ML-r²SCAN gives CsGe [I4_1/acd] a me* in the ab plane of 0.59 m_0.

ML-r2SCAN+rVV10 gives Cs2GdScS4 [P-3m1] a me* in the ab plane of 0.58 m_0.

ML-r2SCAN+rVV10 gives Ca4SeS3 [P4/mmm] a me* in the ab plane of 0.42 m_0.

ML-r²SCAN gives Cr3Ag3P2S6 [R3c] a me* in the ab plane of 2.42 m_0.

ML-r²SCAN gives SnGe2Si [I-42d] a me* in the ab plane of 0.150 m_0.

ML-r²SCAN predicts that SnGeSi2 [I-42d] has a me* in the ab plane of 0.271 m_0.

ML-r2SCAN+rVV10 gives KAcSeS [R3m] a me* in the ab plane of 0.58 m_0.

ML-r²SCAN predicts that Cd2CuO2Cl2 [I4/mmm] has a me* in the ab plane of 0.85 m_0.

ML-r²SCAN gives LuBTeO6 [P312] a me* in the ab plane of 0.58 m_0.

ML-r²SCAN gives LaNiIO6 [P312] a me* in the ab plane of 0.87 m_0.

ML-r2SCAN+rVV10 predicts that LiBiGeTe3 [P3m1] has a me* in the ab plane of 0.198 m_0.

ML-r2SCAN+U predicts that Y2MgCoO6 [R-3] has a me* in the ab plane of 5.4 m_0.

ML-r²SCAN gives Ba3MgTa2O9 [P321] a me* in the ab plane of 1.07 m_0.

ML-r2SCAN+rVV10 gives BaCaH2O3 [P-3m1] a me* in the ab plane of 0.65 m_0.

ML-r²SCAN predicts that Co6RuF12 [R-3] has a me* in the ab plane of 23.0 m_0.

ML-r2SCAN+U gives BaCaMn2O6 [P6_3/mmc] a me* in the ab plane of 2.53 m_0.

ML-r2SCAN+rVV10 predicts that SrAgP [P-6m2] has a me* in the ab plane of 0.34 m_0.

ML-r2SCAN+rVV10 gives LuScCCl2 [P3m1] a me* in the ab plane of 0.34 m_0.

ML-r²SCAN gives Ba2Sr3CaMg2Ge4O16 [P3m1] a me* in the ab plane of 0.39 m_0.

ML-r2SCAN+rVV10 gives K6ZnO4 [P63mc] a me* in the ab plane of 0.47 m_0.

ML-r²SCAN predicts that K2SrH4 [I4/mmm] has a me* in the ab plane of 0.66 m_0.

ML-r2SCAN+rVV10 predicts that Sr4HfAsP3 [P-4m2] has a me* in the ab plane of 0.68 m_0.

ML-r2SCAN+rVV10 predicts that Mg2O(OH)2 [P-3m1] has a me* in the ab plane of 0.43 m_0.

ML-r2SCAN+U gives HgNi2F6 [P42/mnm] a me* in the ab plane of 0.55 m_0.

ML-r2SCAN+rVV10 predicts that CsLiMg2As2 [P4mm] has a me* in the ab plane of 0.281 m_0.

ML-r²SCAN predicts that SrCuMg14O16 [P4/mmm] has a me* in the ab plane of 6.0 m_0.

ML-r2SCAN+U predicts that LaCrWO6 [P-31c] has a me* in the ab plane of 2.05 m_0.

ML-r²SCAN predicts that La3Nd3AlGaNi2Te14 [P6_3] has a me* in the ab plane of 3.6 m_0.

ML-r²SCAN gives Lu2ZnZrO6 [R3] a me* in the ab plane of 0.52 m_0.

ML-r2SCAN+rVV10 predicts that GaSiAsSe [P3m1] has a me* in the ab plane of 0.36 m_0.

ML-r2SCAN+rVV10 predicts that K2CdCl4 [I4/mmm] has a me* in the ab plane of 0.43 m_0.

ML-r²SCAN predicts that Cs2BaP4O12 [I-4] has a me* in the ab plane of 0.51 m_0.